{"compound": "Zr5ScTe4", "space_group": "I4/mmm, tetragonal", "method": "ML-r2SCAN, from the Fermi surface", "mean plasma frequency [eV]": 3.20}